Surrogate-model predictions for materials that may not exist (not calculations)

orthorhombic W<sub>3</sub>Mn<sub>2</sub>B<sub>4</sub> in Ibam
functional: ML-DFT-r2SCAN
bulk modulus K: 287 GPa

glassy 56TiO<sub>2</sub>·44TeO<sub>2</sub>
functional: ML-r2SCAN+rVV10
remark: a learned potential made the glass
ρ: 4.7 g cm⁻³

Ta(110)/TaN-terminated ε-TaN-structured TaN(0001)
functional: ML-r2SCAN+rVV10
remark: this method failed a lab check
work of separation (WoS): 4.7 J/m2

Td-MoTe<sub>2</sub>/monolayer WSe<sub>2</sub> contact
functional: ML-r2SCAN+rVV10 with HSE06 band edges
remark: this method failed a lab check
n-type barrier height: 1.2 eV

tetragonal Zr<sub>2</sub>Zn<sub>2</sub>Al in P4/mbm
functional: ML-DFT-r2SCAN
modulus of rigidity: 70 GPa

glassy Hf<sub>0.56</sub>Zr<sub>0.44</sub>O<sub>0.494</sub>N<sub>1.004</sub>
functional: ML-r2SCAN with HSE06's shift
remark: a learned potential made the glass; this method failed a lab check
predicted optical band gap E<sub>g</sub> from the Tauc plot: 2.8 eV

CaHfMgPbO6 in Cmcm
functional: ML-r2SCAN+U
remark: without LO-TO splitting
top zone-centre optical mode: 719 cm-1

glassy As<sub>19</sub>Te<sub>56</sub>Se<sub>25</sub>
functional: ML-r2SCAN+D3
remark: a learned potential made the glass
predicted E<sub>g</sub> excluding tail states: 1.0 eV

junction between Al<sub>0.3125</sub>Ga<sub>0.6875</sub>As and Al<sub>0.1875</sub>Ga<sub>0.8125</sub>As, (110) orientation, at the in-plane lattice constant of Ge
functional: ML-HSE06 with spin–orbit coupling
remark: this method failed a lab check
valence band discontinuity ΔE<sub>v</sub> (positive if higher in Al<sub>0.3125</sub>Ga<sub>0.6875</sub>As): -0.1 eV

rhombohedral Na<sub>2</sub>AgSn<sub>3</sub>Br<sub>9</sub> in R3c
functional: ML-DFT-HSE06
predicted band gap: 3.3 eV

monoclinic Ca<sub>2</sub>Al<sub>5</sub>F<sub>19</sub> in P2<sub>1</sub>/m
functional: ML-DFT-HSE06
high-frequency relative permittivity: 1.9

Ag, dilute solid solution of germanium
functional: ML-DFT-r2SCAN
ΔH<sub>sol</sub> (elemental solute reference): 0.5 eV

Ga(010)/MoSi-terminated Mo<sub>5</sub>Si<sub>3</sub>(110)
functional: ML-r2SCAN+rVV10
remark: this method failed a lab check
work of separation (WoS): 3.0 J/m2

cubic FePd<sub>6</sub>Bi in Fm-3m, (1 1 1) slab
functional: an ML model of the study of adsorption in HSE06 (starting from r2SCAN+rVV10's structures)
CO adsorption energy (HSE06): -1.7 eV

orthorhombic KLa<sub>2</sub>Y<sub>3</sub>Ir<sub>2</sub>F<sub>22</sub> in Pca2<sub>1</sub>
functional: ML-DFT-HSE06
high-frequency relative permittivity: 2.4

junction between In<sub>0.6875</sub>Ga<sub>0.3125</sub>As and In<sub>0.5625</sub>Al<sub>0.0625</sub>Ga<sub>0.375</sub>As, (001) orientation, at the in-plane lattice constant of In<sub>0.8125</sub>Al<sub>0.1875</sub>As
functional: ML-HSE06 with spin–orbit coupling
remark: this method failed a lab check
valence band discontinuity ΔE<sub>v</sub> (positive if higher in In<sub>0.6875</sub>Ga<sub>0.3125</sub>As): 0.0 eV

triclinic SrCuCr<sub>2</sub>O<sub>8</sub> in P-1
functional: ML-r2SCAN+U and HSE06
ε(0): 10

amorphous As23Si9S56Se12
functional: ML-r2SCAN+D3
remark: a learned potential made the glass
per-atom formation energy: -0.2 eV atom⁻¹

Pmmn CuTe(001) deposited on F-43m SiGe(110)
functional: ML-r2SCAN+rVV10 with HSE06 band edges
remark: this method failed a lab check
n-type barrier height: 0.8 eV

junction between Ba<sub>0.5</sub>Sr<sub>0.5</sub>ZrO<sub>3</sub> and La<sub>0.5</sub>Bi<sub>0.5</sub>Lu<sub>0.5</sub>Y<sub>0.5</sub>O<sub>3</sub>, (001) orientation, at the in-plane lattice constant of BiInO<sub>3</sub>
functional: an ML model of a dielectric-dependent hybrid with spin–orbit coupling
remark: this method failed a lab check
conduction band discontinuity ΔE<sub>c</sub> (positive if higher in La<sub>0.5</sub>Bi<sub>0.5</sub>Lu<sub>0.5</sub>Y<sub>0.5</sub>O<sub>3</sub>): -0.3 eV

orthorhombic Cr<sub>3</sub>Bi<sub>2</sub>Ir<sub>8</sub>Pd in Immm
functional: ML-DFT-r2SCAN
plasma frequency: 3.1 eV

Hg3ZrSe2Cl6 in P21/c
functional: ML-DFT-HSE06
predicted band gap: 3.8 eV

monoclinic TiSn<sub>3</sub>O<sub>8</sub> in P2/m, (2 0 -1) slab
functional: ML-DFT-r2SCAN
ionization potential: 7.9 eV

monoclinic BaCu(SeO<sub>3</sub>)<sub>2</sub> in C2/c
functional: ML-DFT-HSE06
high-frequency relative permittivity: 3.2